Calculated results with some random noise added

Q: What does approximate DFT-HSE06 give for a Ta–Sr defect pair (Ta_Hf–Sr_Hf) in m-HfO2 (remark: the host may rearrange around Sr_Hf(0))?
A: The association energy for neutral defects (energy cost of separating the pair) is 3.36 eV.

Task: estimate the approximate DFT-HSE06 result for In on Si's site next to Pt on Si's site in diamond cubic Si (Fd-3m).
Answer: association energy for neutral defects (energy cost of separating the pair) 1.98 eV

Task: estimate the approximate DFT-HSE06 result for Ga on Zn's site next to W on In's site in InGaZnO4 (P2/m) (an ordered alloy) (remark: Ga_Zn–W_In(+4) may not be converged; W_In(+3) may not be converged).
Answer: association energy for Ga_Zn^{+} + W_In^{3+} ⇌ (Ga_Zn-W_In)^{4+} (energy cost of separating the pair) -0.39 eV

Task: estimate the approximate DFT-HSE06 result for F on O's site next to a vacancy of Mg in MgO (Fm-3m).
Answer: association energy for F_O^{+} + V_Mg^{2-} ⇌ (F_O-V_Mg)^{-} (energy cost of separating the pair) 1.76 eV